ML estimates for possibly hypothetical materials (not first-principles results)

## tetragonal TiGa₃(001)/hexagonal AlN(101̄0) contact
ML-r²SCAN+rVV10 with HSE06 band edges results
remark: this method failed a lab check
n-type Schottky barrier: 2.6 eV

## (010) TiNbSbO₆ surface (space group P1̄, triclinic), from the bulk band edges
ML-DFT-r2SCAN results
E_vac − E_VBM: 7.1 eV

## YPd2Bi2 (space group P21/m)
ML-DFT-HSE06 results
predicted VBM–CBM gap: 0.0 eV

## Mg₃MnCo₄Ag₆Pd₃ (space group Amm2, orthorhombic)
ML-DFT-r2SCAN results
predicted VBM–CBM gap: 0.0 eV

## cobalt nickel arsenide (CoNiAs₂) (space group Pmc2₁, orthorhombic)
ML-DFT-r2SCAN results
ωp: 3.6 eV

## CaSnO₃/BaₓCa₁₋ₓTiO₃ (x = 0.5) (substrate: Ba₀.₅Sr₀.₅TiO₃(001))
an ML model of a dielectric-dependent hybrid+SOC results
remark: this method failed a lab check
VBO (CaSnO₃ relative to Ba₀.₅Ca₀.₅TiO₃): -1.1 eV

## (105) Zr₂SbO₂ surface (space group I4/mmm, tetragonal)
ML-DFT-r2SCAN results
electron work function: 3.8 eV

## hexagonal CaIn₂P₂(0001) on trigonal GaPO₄(0001), coincidence cell 2
ML-r²SCAN+rVV10 results
remark: this method failed a lab check
W_sep: 2.0 J/m²